Crystal & Theory & Remark & Electron barrier from the first layer into the second [eV] \\
\hline
junction between GaAsP (56.25% P) and Si (substrate: GaP(001)) & ML-HSE06 + SOC & this method failed a lab check & -0.58 \\
junction between ZnMgSe (93.75% Zn) and Al$_{0.5625}$Ga$_{0.4375}$As$_{0.5625}$P$_{0.4375}$ (substrate: Ge(001)) & ML-HSE06 + SOC & this method failed a lab check & 0.09 \\
junction between CdTe and InAsSb (25% Sb) (substrate: GaSb(001)) & ML-HSE06 + SOC & this method failed a lab check & -0.98 \\
junction between InP and InAlAs (25% In) (substrate: In$_{0.125}$Al$_{0.875}$As(001)) & ML-HSE06 + SOC & this method failed a lab check & 0.50 \\
junction between In$_{0.3125}$Ga$_{0.6875}$As$_{0.75}$Sb$_{0.25}$ and AlGaSb (18.75% Al) (substrate: GaAs(001)) & ML-HSE06 + SOC & this method failed a lab check & 0.33 \\
junction between ZnTe and CdMgSe (81.25% Cd) (substrate: ZnTe(001)) & ML-HSE06 + SOC & this method failed a lab check & -1.20 \\
junction between InGaAs (18.75% In) and In$_{0.25}$Al$_{0.375}$Ga$_{0.375}$As (substrate: ZnSe(110)) & ML-HSE06 + SOC & this method failed a lab check & 0.29 \\
In0.25Ga0.75Sb/GaSb on ZnTe(001) & ML-HSE06 + SOC & this method failed a lab check & 0.13 \\
In0.5Ga0.5As/Hg0.625Mg0.375S0.75Te0.25 on InP(110) & ML-HSE06 + SOC & this method failed a lab check & -0.14 \\
In0.5Ga0.5As/GaAs on GaAs(110) & ML-HSE06 + SOC & this method failed a lab check & 0.28 \\
junction between InGaAs (62.5% In) and ZnMgSe (68.75% Zn) (substrate: GaAs(110)) & ML-HSE06 + SOC & this method failed a lab check & 0.59 \\
junction between In$_{0.5625}$Al$_{0.125}$Ga$_{0.3125}$As and GaAsSb (25% Sb) (substrate: InP(001)) & ML-HSE06 + SOC & this method failed a lab check & 0.18 \\
junction between AlAsP (43.75% P) and InAlP (18.75% In) (substrate: GaAs(001)) & ML-HSE06 + SOC & this method failed a lab check & -0.06 \\
junction between GaPSb (37.5% Sb) and GaAs (substrate: AlP(001)) & ML-HSE06 + SOC & this method failed a lab check & 0.08 \\
junction between CdS and ZnMgTe (43.75% Zn) (substrate: InAs(001)) & ML-HSE06 + SOC & this method failed a lab check & 1.46 \\
junction between AlAsP (81.25% P) and InP (substrate: GaAs(001)) & ML-HSE06 + SOC & this method failed a lab check & 0.06 \\
GaAs/In0.3125Al0.6875P on AlAs0.3125P0.6875(001) & ML-HSE06 + SOC & this method failed a lab check & -0.22 \\
junction between InGaN (18.75% In) and InGaN (12.5% In) (substrate: InN(0001)) & ML-HSE06 + SOC & this method failed a lab check & 0.11 \\
junction between GaAsSb (68.75% Sb) and AlAsP (56.25% P) (substrate: GaAs(001)) & ML-HSE06 + SOC & this method failed a lab check & -0.36 \\
junction between AlGaN (68.75% Al) and Mg$_{0.125}$Cd$_{0.125}$Zn$_{0.75}$O (substrate: GaN(10$\bar{1}$0)) & ML-HSE06 + SOC & this method failed a lab check & -1.19 \\
junction between In$_{0.375}$Ga$_{0.625}$As$_{0.6875}$Sb$_{0.3125}$ and Al$_{0.75}$Ga$_{0.25}$As$_{0.5625}$Sb$_{0.4375}$ (substrate: In$_{0.4375}$Ga$_{0.5625}$As(001)) & ML-HSE06 + SOC & this method failed a lab check & 0.74 \\
junction between In$_{0.5625}$Al$_{0.0625}$Ga$_{0.375}$As and InAlAs (43.75% In) (substrate: GaAs(001)) & ML-HSE06 + SOC & this method failed a lab check & 0.57 \\
junction between InAsP (87.5% P) and In$_{0.5625}$Al$_{0.4375}$As$_{0.9375}$P$_{0.0625}$ (substrate: GaAs$_{0.9375}$Sb$_{0.0625}$(001)) & ML-HSE06 + SOC & this method failed a lab check & 0.28 \\
junction between Cd$_{0.4375}$Mg$_{0.5625}$S$_{0.5}$Se$_{0.5}$ and GaAsSb (18.75% Sb) (substrate: Zn$_{0.6875}$Cd$_{0.3125}$Se(001)) & ML-HSE06 + SOC & this method failed a lab check & -0.12 \\